# Approximate values from a learned model for real and hypothetical materials

CaNiP2O7 in Imma was studied in ML-r2SCAN + SOC, where its valence-band spin splitting equals 0.00 meV.

Cr on Ti's site in PbTi3O7 in P21/m was studied in ML-hybrid DFT (HSE06) (remark: further charges may be stable), where its (-/0) CTL below the CBM equals 2.13 eV.

La2OS2 in P2_1/c was studied in ML-r2SCAN and HSE06, where its combined IR intensity of all vibrational modes equals 3652 km/mol.

Zr18Al5Ni10As10 in Pmm2 was studied in ML-DFT (r2SCAN), where its shear wave velocity equals 3.36 km/s.